Y3MoO7 [C2221]
functional: ML-DFT-r2SCAN
formation energy from the elements: -3.33 eV/atom

Ge/In$_{0.8125}$Al$_{0.1875}$P heterojunction (substrate: Si$_{0.53125}$Ge$_{0.46875}$(001))
functional: ML-HSE06+SOC
remark: this method failed a lab check
conduction band offset (In$_{0.8125}$Al$_{0.1875}$P relative to Ge): 0.02 eV

amorphous Si74Ca21P5 oxide
functional: ML-r²SCAN with HSE06's shift
remark: a learned potential made the glass; this method failed a lab check
estimated optical band gap E$_{g}$ from the Tauc plot: 6.91 eV

Li$_{2}$RuWO$_{6}$ [Pc]
functional: ML-DFT-r2SCAN
bulk elastic modulus: 143 GPa

Pd5Pt6Ga [Immm]
functional: ML-DFT-r2SCAN
bare plasma frequency ω$_{pl}$: 4.50 eV

V$_{2}$Pd$_{9}$Sb [P4/mmm]
functional: ML-DFT-r2SCAN
bulk elastic modulus: 174 GPa

TaN(11$\bar{2}$0) (P$\bar{6}$m2)/tetragonal LaOBr(001) interface
functional: ML-r²SCAN+rVV10 with HSE06 band edges
remark: this method failed a lab check
n-SBH: 1.03 eV

M'-type GdTaO$_{4}$(001) with a cubic SrS(100) overlayer
functional: ML-r²SCAN+rVV10
remark: this method failed a lab check
ideal work of separation (W$_{sep}$): 0.75 J/m²